ML estimates for known or invented materials (not first-principles results).

When Sr$_2$ZnAs$_2$ [Ibam] is calculated with ML-r2SCAN+rVV10, the heat of formation is -1.16 eV/atom.
We ran ML-r²SCAN on melt-quenched amorphous SiYON (20.9 at.% Si, 18.5 at.% Y, 43.1 at.% O and 17.6 at.% N) (remark: a learned potential made the glass) and found that its predicted electronic band gap taking tail states into account is 3.58 eV.
When the Ir (111)–C (111) (diamond type) interface is calculated with ML-r2SCAN+rVV10 (remark: this method failed a lab check), the ideal work of separation (W$_{sep}$) is 2.42 J m⁻².
We ran an ML model of an optimally tuned hybrid with spin-orbit coupling on Ra2CePdO6 [Fm-3m] and found that its predicted electronic band gap is 3.15 eV.
When a film of Ti$_3$InN (100) on c-BN (110) is calculated with ML-r2SCAN+rVV10 (remark: this method failed a lab check), the separation work is 2.42 J m⁻².
We ran ML-r2SCAN+rVV10 on the (311) surface of Li$_2$HgTe$_2$ [Cmce] (from the bulk band edges) and found that its valence band maximum below the vacuum level is 5.36 eV.
When AsVO4 [P2/c] is calculated with ML-r2SCAN+U, the m$_h$ is 1.85 m0.
When the (11-22) surface of BaSiTeO$_6$ [P312] (from the bulk band edges) is calculated with ML-r²SCAN, the valence band maximum below the vacuum level is 7.23 eV.
We ran ML-r2SCAN+rVV10 on Ga$_7$Te [P-3m1] and found that its bulk modulus K is 49.5 GPa.
When amorphous Si73Sc27 oxynitride with 37% N is calculated with ML-r²SCAN (remark: a learned potential made the glass), the predicted electronic band gap taking tail states into account is 3.12 eV.
When amorphous As76Al24 oxide is calculated with ML-HSE06 (remark: a learned potential made the glass), the predicted electronic band gap taking tail states into account is 4.61 eV.
We ran ML-r2SCAN+rVV10 on the RuAl (110)–ZrO2-ended cubic perovskite-structured BaZrO$_3$ (001) interface (remark: this method failed a lab check) and found that its ideal work of separation (W$_{sep}$) is 1.42 J m⁻².